crystal  space group  method  remark  result
a-Si0.44Se0.41Ge0.15  -  ML-r²SCAN+rVV10  a learned potential made the glass  Young's modulus 44 GPa
Rb2LiCo(CN)6  P21/c  ML-DFT-r2SCAN  -  shear modulus 7 GPa